Machine-learning estimates, not calculations

Formula  Functional  Remark  Interfacial work of separation [J/m2]
film of LiTl(110) (Pm-3m) on Ag2SO4(011) (Fddd)  ML-r²SCAN+rVV10  this method failed a lab check: work of separation  1.8
film of Ta2Ni(211) (I4/mcm) on Cu(100) (Fm-3m)  ML-r²SCAN+rVV10  -  4.2
film of Zr(0001) on TiSi-terminated Ti5Si3(0001)  ML-r²SCAN+rVV10  this method has passed no lab check, and failed one on pairs that react  3.6
I4/mmm TiAl3(001) on Pnma SrNbO3(010)  ML-r²SCAN+rVV10  -  2.5
film of NbTe4(110) (P4/mcc) on Os(10-10) (P6_3/mmc)  ML-r²SCAN+rVV10  -  2
film of SrMg2N2(0001) (P-3m1) on GaN(111)A (F-43m)  ML-r²SCAN+rVV10  -  2.6
film of PtTe2(0001) (P-3m1) on NiS(11-20) (R3m)  ML-r²SCAN+rVV10  -  0.5
film of AlTi4N3(0001) (P6_3/mmc) on Rh2P(100) (Fm-3m)  ML-r²SCAN+rVV10  -  6.1
I4/mmm MoSi2(110) on I4/mmm La2O2Te(103)  ML-r²SCAN+rVV10  this method failed a lab check: work of separation  1.3
film of Pt2Si3(0001) (P6_3/mmc) on CaCN2(01-12) (R-3m)  ML-r²SCAN+rVV10  this method failed a lab check: work of separation  0.8
Pnma TiSi(110) on P-4m2 InGaAs2(100) [zincblende (110)]  ML-r²SCAN+rVV10  this method failed a lab check: work of separation  1.4
film of ThNi2(0001) (P6/mmm) on Ti3AlC2(0001) (P6_3/mmc)  ML-r²SCAN+rVV10  -  4.7